According to ML-r²SCAN+rVV10 with HSE06 band edges, selenium substituting for bromine (Se_Br) in cesium niobium bromide CsNb4Br11 [No. 51] (remark: further charges may be stable) has a (0/+1) defect level above the top of the valence band of 0.10 eV.
At the ML-r²SCAN+rVV10 with HSE06 band edges level, praseodymium substituting for tin (Pr_Sn) in SnPO3F [No. 14] (remark: further charges may be stable; 4f levels left out) shows a (0/+1) defect level above the top of the valence band of 3.19 eV.
At the ML-HSE06 level, Mg on Cu's site in Cu2Al2Se3S [C2] (remark: further charges may be stable) shows a (0/+1) defect level above the top of the valence band of 2.38 eV.
According to ML-r²SCAN with HSE06 band edges, interstitial plutonium (Pu_i) in magnesium plutonium nitride Mg2PuN3 [No. 62] (remark: further charges may be stable) has a (0/+1) defect level above the top of the valence band of 1.53 eV.